Calculated results with some random noise added

cubic Sc2O3, Zr_Sc-Zr_Sc complex | approximate HSE06 hybrid DFT | (0/1−) CTL above the VBM: 5.38 eV
cuprite Cu2O, V_Cu-Zn_Cu complex | approximate HSE06 hybrid DFT | binding energy (E_F at midgap, positive = bound): 1.07 eV
wurtzite GaN (P63mc), S on N's site next to S on N's site | approximate HSE06 hybrid DFT | binding energy (E_F at midgap, positive = bound): -0.82 eV
InGaZnO4 (P2/m), V_O-Si_Ga complex, atomically ordered alloy | approximate HSE06 hybrid DFT | binding energy (Si_Ga^{1+} + V_O^{0} -> (Si_Ga–V_O)^{1+}, positive = bound): 0.48 eV
monoclinic HfO2 (P2_1/c), Cu_i-Sr_Hf complex | approximate HSE06 hybrid DFT | binding energy (Sr_Hf^{1-} + Cu_i^{2+} -> (Sr_Hf–Cu_i)^{1+}, positive = bound): 1.16 eV
β-Ga2O3 (C2/m), Li on Ga's site next to Li on Ga's site | approximate HSE06 hybrid DFT | binding energy (E_F at midgap, positive = bound): -0.33 eV
HfZrO4 (Pc), V_O-Ta_Hf complex, atomically ordered alloy | approximate HSE06 hybrid DFT (remark: some electrons of Ta_Hf–v_O(-5) may be the host's own; Ta_Hf–v_O(-5) may not be converged; some electrons of Ta_Hf(-3) may be the host's own) | binding energy (Ta_Hf^{3-} + V_O^{2-} -> (Ta_Hf–V_O)^{5-}, positive = bound): 0.9 eV
ZnO, Pd diffusing interstitially, +1 charge state, unpaired electrons: 1 | approximate r2SCAN meta-GGA | energy barrier for migration within the (0 0 1) plane: 0.54 eV
Si, N_Si-Au_Si complex | approximate HSE06 hybrid DFT | binding energy (Au_Si^{0} + N_Si^{1+} -> (Au_Si–N_Si)^{1+}, positive = bound): 1.37 eV
tetragonal SrTiO3 (I4/mcm), Au diffusing interstitially, +3 charge state | approximate r2SCAN meta-GGA (remark: r2SCAN's barrier changed by -0.31 eV from the smaller supercell to the larger, so it may not be converged in the cell's size) | barrier to long-range migration in three dimensions: 2.69 eV
hafnon (HfSiO4), La_Hf-La_Hf complex | approximate HSE06 hybrid DFT | (0/1−) CTL above the VBM: 0.97 eV
cubic diamond (C), P_C-O_C complex | approximate HSE06 hybrid DFT | (0/1−) CTL below the CBM: 2.17 eV